Surrogate-model predictions

Ca (111) (Fm-3m)/Ti$_5$Se$_4$ (110) (I4/m) by ML-estimated r²SCAN+rVV10 → ideal work of separation 1.2 J/m2
RbF (100) (Fm-3m)/Cu$_2$CdSnTe$_4$ (001) (I-42m) by ML-estimated r²SCAN+rVV10 → ideal work of separation 0.3 J/m2
Hf (10-11) (P6$_3$/mmc)/CuBSe$_2$ (110) (I-42d) by ML-estimated r²SCAN+rVV10 (remark: this method failed a lab check: work of separation) → ideal work of separation 2.8 J/m2
SrMnO$_3$ (110) (Pm-3m)/GaP (110) (F-43m) by ML-estimated r²SCAN+rVV10 → ideal work of separation 1.3 J/m2
P4/mmm TiAl(110) on Pm-3m SrMnO3(110) by ML-estimated r²SCAN+rVV10 (remark: this method failed a lab check: work of separation) → ideal work of separation 3 J/m2
NiTe$_2$ (0001) (P-3m1)/Cu$_3$Al (100) (Pmmn) by ML-estimated r²SCAN+rVV10 → ideal work of separation 1.3 J/m2
Zr$_2$Ni (101) (I4/mcm)/Tl (0001) (P6$_3$/mmc) by ML-estimated r²SCAN+rVV10 → ideal work of separation 2 J/m2
Na (110)/MgTiO$_3$ (10−14) (ilmenite structure) by ML-estimated r²SCAN+rVV10 (remark: this method failed a lab check: a work of adhesion's change between two substrates) → ideal work of separation 0.6 J/m2
Zr (0001) (P6$_3$/mmc)/VB$_2$ (10-11) (P6/mmm) by ML-estimated r²SCAN+rVV10 → ideal work of separation 4.6 J/m2
P63/mcm Zr5Si3(10-10) on Fm-3m CdF2(110) by ML-estimated r²SCAN+rVV10 (remark: this method failed a lab check: work of separation) → ideal work of separation 3.4 J/m2
LaSeF (0001) (P6$_3$/mmc)/Al$_4$C$_3$ (0001) (R-3m) by ML-estimated r²SCAN+rVV10 → ideal work of separation 0.9 J/m2
MoO$_3$ (100) (Pnma)/MgIn$_2$S$_4$ (100) (Fd-3m) by ML-estimated r²SCAN+rVV10 → ideal work of separation 0.2 J/m2
BaTiO$_3$ (100) (P4mm)/Cs$_2$HgO$_2$ (001) (I4/mmm) by ML-estimated r²SCAN+rVV10 → ideal work of separation 0.4 J/m2
NbRu (110) (P4/mmm)/Cs$_2$S$_3$ (110) (Cmc2$_1$) by ML-estimated r²SCAN+rVV10 (remark: this method failed a lab check: work of separation) → ideal work of separation 1.6 J/m2
ScAl$_3$ (110) (Pm-3m)/BaZrN$_2$ (001) (P4/nmm) by ML-estimated r²SCAN+rVV10 (remark: this method failed a lab check: work of separation) → ideal work of separation 0.8 J/m2
Cs$_2$SnCl$_6$ (100) (Fm-3m)/La$_2$Sn$_2$O$_7$ (100) (Fd-3m) by ML-estimated r²SCAN+rVV10 → ideal work of separation 0.6 J/m2